Neural-network predictions for known or invented materials.

[ML-DFT-r2SCAN] ErZr3Mo8 in R3m: R(450 nm) = 62.8 %
[ML-DFT-r2SCAN] Ga4Rh2Zn3 in C2/m: R(450 nm) = 50.9 %
[ML-DFT-r2SCAN] Sn2Fe3Mn in R-3m: R(450 nm) = 49.8 %
[ML-DFT-r2SCAN] Ca-Ir-Pt-In compound Ca3IrPt2In3 in P-62m: R(450 nm) = 46.0 %
[ML-DFT-r2SCAN] Sc4GaCu2BiPd2 in P-3m1: R(450 nm) = 43.2 %
[ML-DFT-r2SCAN] La-Mg-Ru-Zn compound LaMgRuZn2 in P4/mmm: R(450 nm) = 40.3 %
[ML-DFT-r2SCAN] AuPtGa10Al6Ti6 in Immm: R(450 nm) = 50.5 %
[ML-DFT-r2SCAN] Sc-Zr-Al compound ScZrAl in Cmcm: R(450 nm) = 53.9 %
[ML-DFT-r2SCAN] Sn-Sc-Zn compound SnScZn2 in P4/mmm: R(450 nm) = 60.6 %
[ML-r2SCAN+rVV10] Ba4AuAgZn2 in P-6m2: R(450 nm) = 53.7 %
[ML-r2SCAN+rVV10] Cd-Tl-Bi compound CdTlBi in F-43m: R(450 nm) = 66.3 %
[ML-DFT-r2SCAN] BePdAs (beryllium palladium arsenide) in Pnma: R(450 nm) = 39.5 %